formula; space group; theory; photovoltaic efficiency limit of a 0.5 μm film from direct optical transitions [%]
Hg₂Ge₄Te₅As₃P₃; Pmc2₁, no. 26; ML-r2SCAN+rVV10 shifted to the HSE06 gap; 17.8